{"compound": "RbNaCoCaSe₃", "space_group": "P1̄", "method": "ML-r2SCAN meta-GGA", "max. atomic moment [Bohr magnetons]": 2.3}
{"compound": "ZnRuSe₂O₆", "space_group": "P1̄", "method": "ML-r2SCAN+U+rVV10", "max. atomic moment [Bohr magnetons]": 1.0}
{"compound": "RbMn₂S₃", "space_group": "Cmcm", "method": "ML-r2SCAN+rVV10", "max. atomic moment [Bohr magnetons]": 3.8}
{"compound": "CeAl₂ (cerium dialuminide)", "space_group": "I4₁/amd", "method": "ML-r2SCAN meta-GGA", "max. atomic moment [Bohr magnetons]": 0.9}